Values estimated by a neural network

Q: What does ML-r²SCAN+rVV10 give for the monolayer α-In$_{2}$Se$_{3}$ (tetrahedral In down)/TiN(100) interface?
A: The ideal work of separation (unrelaxed) is 0.57 J m⁻².

Task: estimate the ML-r²SCAN+rVV10 result for the monolayer ZrS$_{3}$/Al(111) interface.
Answer: ideal work of separation (unrelaxed) 0.42 J m⁻²

Q: What does ML-r²SCAN+rVV10 give for monolayer SnS2 on Pb(110)?
A: The ideal work of separation (unrelaxed) is 0.53 J m⁻².

Task: estimate the ML-r²SCAN+rVV10 result for the monolayer WSSe (S side down)/Sb(0001) interface.
Answer: ideal work of separation (unrelaxed) 0.25 J m⁻²

Q: What does ML-r²SCAN+rVV10 give for the monolayer GaTe/Ta(111) interface?
A: The ideal work of separation (unrelaxed) is 4.33 J m⁻².

Task: estimate the ML-r²SCAN+rVV10 result for the monolayer GaS/Mg(10-10) interface.
Answer: ideal work of separation (unrelaxed) 0.28 J m⁻²

Q: What does ML-r²SCAN+rVV10 give for the monolayer GaTe/Pd(111) interface?
A: The ideal work of separation (unrelaxed) is 1.44 J m⁻².

Task: estimate the ML-r²SCAN+rVV10 result for monolayer GaSe on Cu3Au(111).
Answer: ideal work of separation (unrelaxed) 0.56 J m⁻²

Q: What does ML-r²SCAN+rVV10 give for the monolayer h-BN/Ni(111) interface?
A: The ideal work of separation (unrelaxed) is 0.79 J m⁻².

Task: estimate the ML-r²SCAN+rVV10 result for monolayer PdSe2 on Td-WTe2.
Answer: ideal work of separation (unrelaxed) 0.28 J m⁻²

Q: What does ML-r²SCAN+rVV10 give for monolayer HfSe2 on Ru(10-10)?
A: The ideal work of separation (unrelaxed) is 1.51 J m⁻².

Task: estimate the ML-r²SCAN+rVV10 result for monolayer SnSe2 on Bi(01-12).
Answer: ideal work of separation (unrelaxed) 0.41 J m⁻²